# Neural-network predictions for materials that may not exist

When LaIr3Pd2 [P6/mmm] is calculated with ML-r²SCAN, the shear modulus is 84 GPa. When In₄Ti₃Ta₄CO₂₄ [P312] is calculated with ML-PBEsol, the shear modulus is 63 GPa.